Machine-learned estimates follow: all values approximate what the named method would give, and none is a calculation or measurement. Some random noise has been added.

The relaxed film-substrate work of separation for Sn(100) on W-ended WC(0001) (tungsten carbide structure) with an amount of Mg equivalent to 1 ML where the two meet (remark: this method has passed no lab check, and failed one on pairs that react), according to ML-predicted r2SCAN+rVV10, is 1.77 J/m².
The short answer is that the ML-predicted r2SCAN relaxed work of separation for RuO2(110) (rutile structure) covered first with a sheet density of 3.4e14 S atoms per cm² and then with Ag(111) (remark: not checked against measurements) is 0.8 J/m².
Applied to Ni on the Cu sublattice immediately neighbouring substitutional Si on the O site in cuprite Cu2O, ML-predicted HSE06 gives the binding energy (separated minus paired, all defects neutral) as 1.5 eV.
For substitutional Na on the Si site adjacent to substitutional N on the Ge site in SiGe, the binding energy (drop in energy from two distant neutral defects to one neutral pair) expected from ML-predicted HSE06 is 3.2 eV.
Our ML-predicted HSE06 estimate of the association energy (energy released on pairing, with all species neutral) for a complex of C at an interstitial site and Sr substituting for Ge at nearest-neighbour separation in germanium is 2.00 eV.
Using ML-predicted HSE06, we find that the binding energy (separated minus paired, all defects neutral) for one Ba atom in place of a host Ga atom in the first coordination shell of a single Ga vacancy in zinc-blende GaSb is about 1.5 eV.
This section concerns Cr at an interstitial site held at a vacancy decorated with one Sn on adjacent substitutional sites in Si (Fd-3m), whose interstitial binding energy (relative to the existing neutral cluster and a distant neutral interstitial, positive if bound) in ML-predicted HSE06 is 2.6 eV.
Note that the ML-predicted r2SCAN bulk-to-interface segregation energy for GdSi2 on Si(001) with In occupying one Si site at the interface (remark: an idealized interface) is -1.7 eV.
Density functional theory with ML-predicted r2SCAN puts the relaxed work of separation (cost per unit area of detaching the film, with the impurity on the more favourable face) for Sn(100) bonded to YF3(010) (β-YF3 structure) with B impurities at 1.4e15 cm⁻² in between (remark: not checked against measurements) at about 0.10 J/m2.
Here the segregation energy per atom (most stable interface position minus a position inside the semiconductor) for an interface between Ni (fcc) and Si(001) containing one vanadium atom in an interstitial position (remark: an idealized interface) is given by ML-predicted r2SCAN as about -2.4 eV.
Q: What is the ML-predicted HSE06 binding energy (cost of moving the two defects far apart, all species neutral) for a single F atom replacing O adjacent to one Pt atom in an interstitial position in monoclinic ZrO2? A: 0.42 eV.
The table lists the ML-predicted r2SCAN interface segregation energy for the Mn interstitial at the interface of NbS on Si(001) (remark: an idealized interface) as -1.63 eV.
Note that the ML-predicted r2SCAN+rVV10 work of separation after relaxation for an overlayer of W(110) on Ti-ended Mn5Si3-type Ti5Si3(0001) with B at 0.40 monolayer coverage at the buried interface (remark: this method has passed no lab check, and failed one on pairs that react) is 4.89 J/m².
The value we adopt for the ML-predicted HSE06 defect binding energy (pair and separate parts all uncharged, positive means bound) of the 1NN complex of Ru at an interstitial site with a vacant O site in Y2O3 is about 2.99 eV.
The ML-predicted HSE06 prediction for the defect-pair binding energy (all species neutral, positive for attraction) of substitutional Pt on the Si site immediately neighbouring Ag on the Ge sublattice in SiGe is about 0.1 eV.
Result for SiGe (F-43m) containing an interstitial Zn atom and Bi at a site normally held by Si as nearest neighbours (remark: all defects neutral), ML-predicted HSE06 level, defect-defect binding energy: about 0.2 eV.
